Output of a DFT surrogate (not calculations).

Fm-3m CoSi2(110) on P4/mbm Hf3Ge2(100) by ML-r2SCAN+rVV10 (remark: this method failed a lab check) -> work of separation (WoS) 3.5 J m-2
P42/mnm IrO2(110) on R-3m PdCoO2(0001) by ML-r2SCAN+rVV10 (remark: this method failed a lab check) -> work of separation (WoS) 3.5 J m-2